The numbers that follow are not calculations or measurements: all are machine-learned estimates of what the specified method would give. Some random noise has been added.

Checked the ML-estimated HSE06 pairing energy (isolated neutral defects minus neutral pair, positive if bound) for Cd occupying one Si site and an interstitial Pd atom on neighbouring sites in Si (Fd-3m) and got about 1.60 eV.
Checked the ML-estimated HSE06 neutral-pair binding energy for substitutional H on the O site and Bi occupying one O site on neighbouring sites in hexagonal La2O3 and got about 0.7 eV.
Method: ML-estimated HSE06; property: binding energy (separated minus paired, all defects neutral); structure: an empty O lattice site and an interstitial vanadium atom on neighbouring sites in monoclinic HfO2; value: about 1.4 eV.
Checked the ML-estimated HSE06 pair dissociation energy (energy needed to split the neutral pair into isolated neutral defects) for O occupying one Si site and the Cu interstitial on neighbouring sites in Si (Fd-3m) and got 1.5 eV.
